Estimated by a model fitted to DFT

ML-estimated r2SCAN+rVV10 predicts that I4/mcm Mo5Si3(100) on Cmcm MgTi2O5(001) (remark: this method failed a lab check: work of separation) has a work of separation of 1.76 J/m².
ML-estimated r2SCAN+rVV10 predicts that Pm-3m Pd3Sn(111) on P63/mmc Nd(0001) has a work of separation of 3 J/m².
ML-estimated r2SCAN+rVV10 predicts that rhenium (0001)/vanadium nitride (110) (remark: this method has passed no lab check, and failed one on pairs that react) has a work of separation of 3.94 J/m².
ML-estimated r2SCAN+rVV10 gives an YCu5 (10-10) (P6/mmm)/germanium selenide (100) (Pnma) junction (remark: this method failed a lab check: work of separation) a work of separation of 1.7 J/m².
ML-estimated r2SCAN+rVV10 gives an iron(II,III) oxide (100) (Fd-3m)/rubidium selenide (110) (Fm-3m) junction (remark: this method failed a lab check: work of separation) a work of separation of 0.77 J/m².
ML-estimated r2SCAN+rVV10 predicts that a beryllium (0001) (P6_3/mmc)/iron(II,III) oxide (110) (Fd-3m) junction has a work of separation of 1.99 J/m².
ML-estimated r2SCAN+rVV10 gives Cmcm DyCl3(001) on Pnma SrSnO3(010) a work of separation of 0.36 J/m².
ML-estimated r2SCAN+rVV10 gives a tungsten monoboride (001) (I4_1/amd)/Cu3Sn (100) (Pmmn) junction a work of separation of 2.93 J/m².
ML-estimated r2SCAN+rVV10 predicts that a BaNbO3 (100) (Pm-3m)/Cu2CdGeTe4 (001) (I-42m) junction (remark: this method failed a lab check: work of separation) has a work of separation of 1.53 J/m².
ML-estimated r2SCAN+rVV10 predicts that an Ir4Si5 (001) (P2_1/m)/diniobium carbide (011) (Pnma) junction has a work of separation of 3.53 J/m².
ML-estimated r2SCAN+rVV10 gives a Pt3Si (110) (C2/m)/PtCoO2 (0001) (R-3m) junction a work of separation of 5.1 J/m².
ML-estimated r2SCAN+rVV10 gives P63/mmc K3P(10-10) on R-3m CuRhO2(10-14) a work of separation of 1.67 J/m².
ML-estimated r2SCAN+rVV10 gives an indium phosphide (100) (F-43m)/barium orthoplumbate (001) (I4/mmm) junction a work of separation of 0.99 J/m².
ML-estimated r2SCAN+rVV10 predicts that cadmium (0001)/zirconium monosilicide (210) (remark: this method has passed no lab check, and failed one on pairs that react) has a work of separation of 1.54 J/m².
ML-estimated r2SCAN+rVV10 gives I-42d CuInS2(101) on P-62m SrAs(10-10) a work of separation of 1.26 J/m².
ML-estimated r2SCAN+rVV10 predicts that a Hf3Te2 (001) (I4/mmm)/nickel antimonide (10-10) (P6_3/mmc) junction has a work of separation of 0.37 J/m².
ML-estimated r2SCAN+rVV10 predicts that a HoRh (110) (Pm-3m)/magnesium antimonide (01-11) (P-3m1) junction (remark: this method failed a lab check: work of separation) has a work of separation of 1.57 J/m².
ML-estimated r2SCAN+rVV10 predicts that Pmmn Cu3Sn(001) on R32 Ni3S2(01-12) has a work of separation of 1.92 J/m².
ML-estimated r2SCAN+rVV10 gives a Ti3AlN (100) (Pm-3m)/bismuth diselenide (100) (C2/m) junction (remark: this method failed a lab check: work of separation) a work of separation of 2.85 J/m².
ML-estimated r2SCAN+rVV10 gives a tantalum phosphide (101) (I4_1md)/cesium tellurium bromide (111) (Fm-3m) junction (remark: this method failed a lab check: work of separation) a work of separation of 0.75 J/m².
ML-estimated r2SCAN+rVV10 gives Pm-3m Pd3Sn(110) on Pm-3m Ca3SnO(110) (remark: this method failed a lab check: work of separation) a work of separation of 2.2 J/m².
ML-estimated r2SCAN+rVV10 gives Cr(110) on ZrC(110) (rock salt structure) (remark: this method has passed no lab check, and failed one on pairs that react) a work of separation of 4.49 J/m².
ML-estimated r2SCAN+rVV10 predicts that a samarium (0001) (P6_3/mmc)/nickel chloride (0001) (R-3m) junction (remark: this method failed a lab check: work of separation) has a work of separation of 1 J/m².
ML-estimated r2SCAN+rVV10 gives an iridium monosilicide (010) (Pnma)/Ru2Si (001) (Pnma) junction a work of separation of 3.8 J/m².
ML-estimated r2SCAN+rVV10 gives P6222 NbGe2(10-10) on I4/mmm Pa(101) a work of separation of 3.53 J/m².
ML-estimated r2SCAN+rVV10 predicts that Pnma Fe3C(010) on Im-3m W(110) has a work of separation of 5.57 J/m².
ML-estimated r2SCAN+rVV10 gives a zirconium (0001) (P6_3/mmc)/hafnium (10-11) (P6_3/mmc) junction a work of separation of 3.84 J/m².
ML-estimated r2SCAN+rVV10 gives a copper(I) iodide (110) (F-43m)/potassium bismuthide (0001) (P6_3/mmc) junction a work of separation of 0.39 J/m².
ML-estimated r2SCAN+rVV10 predicts that a Ti5Si4 (001) (P4_12_12)/barium trisulfide (001) (P-42_1m) junction (remark: this method failed a lab check: work of separation) has a work of separation of 3.48 J/m².
ML-estimated r2SCAN+rVV10 predicts that Fd-3m TiW(111) [bcc (111)] on R-3m NaHoS2(0001) (remark: this method failed a lab check: work of separation) has a work of separation of 1.61 J/m².
ML-estimated r2SCAN+rVV10 gives a Ba5Nb4O15 (0001) (P-3m1)/zinc gallate (111) (Fd-3m) junction a work of separation of 2.08 J/m².
ML-estimated r2SCAN+rVV10 predicts that Cmcm Zr3AlN(021) on Pm-3m LaPb3(100) has a work of separation of 2.27 J/m².